Estimated by a model fitted to DFT

hexagonal Pt2Si3(0001)/hexagonal AlB2(10-12) stack by surrogate r2SCAN+rVV10 -> work of separation 2.56 J/m²